compound  space group  system  functional  remark  (−/0) defect level above the top of the valence band [eV]
SiSe2  Ibam  P-for-Si substitution  ML-hybrid DFT (HSE06)  further charges may be stable  1.71